Machine-learning estimates, not calculations

At the surrogate r2SCAN+rVV10 level, cubic PbSe(100) on cubic YNiSb(100) shows a work of interfacial separation of 1.7 J m⁻².
At the surrogate r2SCAN+rVV10 level, La(111) on Ta2Si(101) (CuAl2 structure) (remark: this method has passed no lab check, and failed one on pairs that react) shows a work of separation (WoS) of 2.9 J m⁻².